Estimates for ideal, clean interfaces

crystal  method  remark  work of separation [J/m²]
film of NbTe2(20-1) [C2/m] on BaSiO3(001) [P2_12_12_1]  estimated r2SCAN+rVV10  this method failed a lab check: work of separation  0.31
C2/c LuNbO4(22-1) on Fm-3m HfO2(111)  estimated r2SCAN+rVV10  -  2.58
film of FeNi3(111) [Pm-3m] on Ta(100) [Im-3m]  estimated r2SCAN+rVV10  -  4.49
film of NbPd3(001) [I4/mmm] on TbZn(100) [Pm-3m]  estimated r2SCAN+rVV10  -  3.8
film of HfIr3(111) [Pm-3m] on CaMg2Sb2(0001) [P-3m1]  estimated r2SCAN+rVV10  this method failed a lab check: work of separation  1.97
film of Pd3Sn(110) [Pm-3m] on NaYS2(0001) [R-3m]  estimated r2SCAN+rVV10  this method failed a lab check: work of separation  0.89
film of Co2B(101) [I4/mcm] on Ag(111) [Fm-3m]  estimated r2SCAN+rVV10  -  2.68
film of Ca2Sn(100) [Pnma] on TaBO4(110) [I4_1/amd]  estimated r2SCAN+rVV10  -  1.12
film of W5Si3(101) [I4/mcm] on Co(10-11) [P6_3/mmc]  estimated r2SCAN+rVV10  -  4.69
Pnma AlO2H(100) on Pm-3m CsAu(100)  estimated r2SCAN+rVV10  -  0.35
Fd-3m Ti2C(111) on 4H SiC(0001)B  estimated r2SCAN+rVV10  this method failed a lab check: work of separation  6.55
Ag(001)/KMgF3(110)  estimated r2SCAN+rVV10  this method failed a lab check: a work of adhesion's change between two substrates  0.46
film of HfO2(100) [Pca2_1] on InTaO4(010) [P2/c]  estimated r2SCAN+rVV10  -  2.69
film of YPt3(110) [Pm-3m] on HoHg(100) [Pm-3m]  estimated r2SCAN+rVV10  -  4.44
film of CoPt(101) [P4/mmm] on TaS3(10-2) [P2_1/m]  estimated r2SCAN+rVV10  -  1.15
film of Ta2C(01-11) [P-3m1] on YMg(110) [Pm-3m]  estimated r2SCAN+rVV10  -  2.68
film of ScNbO4(010) [P2/c] on Ge2ON2(010) [Cmc2_1]  estimated r2SCAN+rVV10  -  2.08
film of YB2(11-20) [P6/mmm] on BaB2Se6(001) [Cmce]  estimated r2SCAN+rVV10  this method failed a lab check: work of separation  2.04
film of Lu(10-10) [P6_3/mmc] on RbNdSe2(0001) [R-3m]  estimated r2SCAN+rVV10  this method failed a lab check: work of separation  0.31
Fd-3m LaRh2(110) on I-42d CuInTe2(110)  estimated r2SCAN+rVV10  this method failed a lab check: work of separation  2.03
film of SrHg(110) [Pm-3m] on YGe3(010) [Cmcm]  estimated r2SCAN+rVV10  -  1.69
film of Pd4S(100) [P-42_1c] on Ti2O3(01-12) [R-3c]  estimated r2SCAN+rVV10  -  2.52
Pnma Ni2Si(100) on Pm-3m LaZn(110)  estimated r2SCAN+rVV10  -  3.38
film of Li(100) [Im-3m] on RuAl(110) [Pm-3m]  estimated r2SCAN+rVV10  -  2.28